Sc₂CdSiS₄(100) surface (space group I-42d) by ML-r2SCAN => electron work function 4.17 eV
Pb4SbTe2 (space group R-3m), (0001) surface by ML-r2SCAN => electron work function 4.77 eV
dititanium nitride(01-12) surface (space group R-3m) by ML-r2SCAN => electron work function 3.42 eV
Ca₂LaGeN(111) surface (space group P4/mmm) by ML-PBEsol => electron work function 2.39 eV
Zn₃Ga₃CoRu(001) surface (space group I4mm) by ML-r2SCAN => electron work function 3.93 eV
Sr₄ZnGa(104) surface (space group P4/mmm) by ML-r²SCAN+rVV10 => electron work function 2.80 eV
LaCo₂Sb₂(001) surface (space group I4/mmm) by ML-r2SCAN => electron work function 2.39 eV
Ni2CuSi2 (space group P21/m), (001) surface by ML-r2SCAN => electron work function 4.68 eV